1. Ba₂(Hf₃O₃N₃)(OHfN) (No. 2): ML-r2SCAN electron effective mass m* 0.93 m₀
2. Ba2CeMgS5 (Cmc21): ML-r2SCAN+rVV10 electron effective mass m* 37 m₀
3. CsK₂At₃ (No. 164): ML-r2SCAN+rVV10 electron effective mass m* 0.29 m₀
4. PbZn₆Pd₇F₄₂ (No. 148): ML-r2SCAN electron effective mass m* 5.2 m₀
5. ordered Mg₀.₅Cd₀.₅Se (No. 115): ML-r2SCAN+rVV10, without spin-orbit coupling, over all directions electron effective mass m* 0.178 m₀
6. RbNaLi₂Se₂ (No. 99): ML-r2SCAN+rVV10 electron effective mass m* 0.28 m₀
7. Rb4Ca2Mn3Ga3O14 (Cmc21): ML-r2SCAN+U electron effective mass m* 5.5 m₀
8. OsSi₄P₄ (No. 1): ML-r2SCAN+rVV10 electron effective mass m* 0.46 m₀